{"compound": "Cu3BeY3Pr2Sb10", "space_group": "P3m1", "method": "ML-DFT-PBEsol", "intrinsic resistivity at 300 K [uOhm cm]": 25}
{"compound": "Al2Ag2Ca", "space_group": "I4/mmm", "method": "ML-DFT-r2SCAN", "intrinsic resistivity at 300 K [uOhm cm]": 11}
{"compound": "Cr2VS4", "space_group": "P63/m", "method": "ML-DFT-r2SCAN", "intrinsic resistivity at 300 K [uOhm cm]": 131}
{"compound": "Cr2Sc3Y9Si10", "space_group": "Pmc21", "method": "ML-DFT-r2SCAN", "intrinsic resistivity at 300 K [uOhm cm]": 172}
{"compound": "WIr6Ti", "space_group": "I4mm", "method": "ML-DFT-r2SCAN", "intrinsic resistivity at 300 K [uOhm cm]": 14}
{"compound": "ZnInPtCa2As3", "space_group": "P3m1", "method": "ML-DFT-PBEsol", "intrinsic resistivity at 300 K [uOhm cm]": 79}
{"compound": "AlPd", "space_group": "P63/mmc", "method": "ML-PBEsol+SOC", "intrinsic resistivity at 300 K [uOhm cm]": 7}
{"compound": "CsRbFeTePd3", "space_group": "Pmm2", "method": "ML-PBEsol+SOC", "intrinsic resistivity at 300 K [uOhm cm]": 66}
{"compound": "ZrCuPd", "space_group": "Pnma", "method": "ML-DFT-r2SCAN", "intrinsic resistivity at 300 K [uOhm cm]": 25}
{"compound": "Mn3DySm2SiSb2", "space_group": "P4/nmm", "method": "ML-DFT-PBEsol", "intrinsic resistivity at 300 K [uOhm cm]": 143}
{"compound": "Sn2In2Al2ScLu", "space_group": "I-4", "method": "ML-PBEsol+SOC", "intrinsic resistivity at 300 K [uOhm cm]": 22}
{"compound": "Hf3CBi", "space_group": "Cmcm", "method": "ML-DFT-r2SCAN", "intrinsic resistivity at 300 K [uOhm cm]": 42}
{"compound": "BaCu2Al5", "space_group": "Immm", "method": "ML-DFT-r2SCAN", "intrinsic resistivity at 300 K [uOhm cm]": 12}
{"compound": "Sr7Li2Ca2Lu8", "space_group": "P4mm", "method": "ML-DFT-r2SCAN", "intrinsic resistivity at 300 K [uOhm cm]": 76}
{"compound": "Rh3Al", "space_group": "Pm-3m", "method": "ML-DFT-r2SCAN", "intrinsic resistivity at 300 K [uOhm cm]": 18}
{"compound": "Al3Ga7Ni2Pd", "space_group": "Fmmm", "method": "ML-DFT-r2SCAN", "intrinsic resistivity at 300 K [uOhm cm]": 18}